Surrogate-model predictions

With ML-estimated r²SCAN+rVV10, we obtain for I4/mmm In(001) on P21/c LaVO4(010) (remark: this method failed a lab check: work of separation) a work per unit area to separate the interface into two free surfaces of 0.4 J/m². With ML-estimated r²SCAN+rVV10, we obtain for the Ce(001)/TaC(110) (rock salt structure) interface (remark: this method has passed no lab check, and failed one on pairs that react) a reversible work per unit area to separate the interface into two free surfaces of 4.5 J/m². Calculations on P6$_{3}$/mmc NiAs(10$\bar{1}$0) deposited on P6$_{3}$/mmc Ti$_{3}$Al(0001) with ML-estimated r²SCAN+rVV10 yield a work per unit area to separate the interface into two free surfaces of 3.3 J/m². With ML-estimated r²SCAN+rVV10, we obtain for Cmcm TaB(111) deposited on F$\bar{4}$3m ScNiBi(110) (remark: this method failed a lab check: work of separation) a work per unit area to separate the interface into two free surfaces of 2.9 J/m². With ML-estimated r²SCAN+rVV10, we obtain for Pm$\bar{3}$m TbMg(100) deposited on I$\bar{4}$2d MgGeP$_{2}$(001) (remark: this method failed a lab check: work of separation) a work per unit area to separate the interface into two free surfaces of 2.9 J/m². With ML-estimated r²SCAN+rVV10, we obtain for I4/mcm Ta2Si(112) on Fddd InOF(100) (remark: this method failed a lab check: work of separation) a work per unit area to separate the interface into two free surfaces of 3.3 J/m². With ML-estimated r²SCAN+rVV10, we obtain for P3121 AlPO4(0001) on P-3m1 CaMg2Bi2(0001) a work per unit area to separate the interface into two free surfaces of 1.6 J/m². With ML-estimated r²SCAN+rVV10, we obtain for F$\bar{4}$3m BeSe(110) deposited on F$\bar{4}$3m NbRuSb(110) a work per unit area to separate the interface into two free surfaces of 1 J/m². With ML-estimated r²SCAN+rVV10, we obtain for R$\bar{3}$m CuInO$_{2}$(01$\bar{1}$2) deposited on Fm$\bar{3}$m CaTe(100) a work per unit area to separate the interface into two free surfaces of 0.8 J/m². With ML-estimated r²SCAN+rVV10, we obtain for P6$_{3}$/mmc YSF(10$\bar{1}$0) deposited on Fm$\bar{3}$m LiF(100) a work per unit area to separate the interface into two free surfaces of 0.2 J/m². With ML-estimated r²SCAN+rVV10, we obtain for R$\bar{3}$m B$_{6}$O(01$\bar{1}$2) deposited on Pm$\bar{3}$m SrMnO$_{3}$(100) a work per unit area to separate the interface into two free surfaces of 3.6 J/m². Calculations on P63/mmc RhTe(10-10) on I-42d AgInS2(110) with ML-estimated r²SCAN+rVV10 (remark: this method failed a lab check: work of separation) yield a work per unit area to separate the interface into two free surfaces of 0.8 J/m².